Estimates, from a fitted model

# ML-estimated lattice parameter a [Å]; ML-estimated formation enthalpy [eV/atom]
Cu10Cd2In4Se13 (I-43m, #217) is 7.47 -0.46
Hf4Pd2O (Fd-3m) is 12.92 -1.3
Nb9Se7Pd (P-6, #174) is 10.63 -0.73
CeRhIn4Si2 (P4/mmm, #123) is 4.444 -0.51
SrPtSn3 (I4mm, #107) is 4.830 -0.66
NdNiSb (F-43m, #216) is 5.885 -1.0
Ti2P3 (P4/m) is 6.77 -1.0
KMnSF6 (Fd-3m, #227) is 9.54 -2.4